Output of a DFT surrogate for materials that may not exist (not calculations).

ML-DFT-r2SCAN predicts that LaSn₁₄V [Amm2, No. 38] has a formation energy of 0.0 eV per atom.